# ML estimates for known or invented materials (not first-principles results)

According to ML-DFT-PBEsol, monoclinic Ti9Fe4Ni8Ge3 in Pm, No. 6 has an electrical resistivity at 300 K of 97 micro-ohm cm. According to ML-DFT (r2SCAN), Mo2Ge in I4/mcm has an electrical resistivity at 300 K of 45.9 micro-ohm cm. At the ML-DFT (r2SCAN) level, cubic Er4Rh7Ga6 in Im-3m, No. 229 shows an electrical resistivity at 300 K of 51 micro-ohm cm. At the ML-DFT (r2SCAN) level, orthorhombic Ce2Al3Ge4 in Cmce, No. 64 shows an electrical resistivity at 300 K of 63 micro-ohm cm. According to ML-DFT-PBEsol, tetragonal SrIn2Ge2 in I4/mmm, No. 139 has an electrical resistivity at 300 K of 39.1 micro-ohm cm. At the ML-DFT (r2SCAN) level, monoclinic Al15Pd4 in P2/m, No. 10 shows an electrical resistivity at 300 K of 17.8 micro-ohm cm. At the ML-DFT (r2SCAN) level, trigonal ZrTi9SnN5 in P-3m1, No. 164 shows an electrical resistivity at 300 K of 55 micro-ohm cm. At the ML-DFT (r2SCAN) level, tetragonal BaMg2Sn2 in I4/mmm, No. 139 shows an electrical resistivity at 300 K of 60 micro-ohm cm. According to ML-PBEsol + SOC, tetragonal Ba6SrSi5B3Pt20 in I4mm, No. 107 has an electrical resistivity at 300 K of 36.6 micro-ohm cm. At the ML-DFT (r2SCAN) level, hexagonal MnFeGe in P63/mmc, No. 194 shows an electrical resistivity at 300 K of 26.4 micro-ohm cm. At the ML-DFT-PBEsol level, Li2Mn3Fe5Si5 in P-62m shows an electrical resistivity at 300 K of 94 micro-ohm cm. According to ML-DFT-PBEsol, rhombohedral SrPt6Ga12 in R-3m, No. 166 has an electrical resistivity at 300 K of 45.2 micro-ohm cm.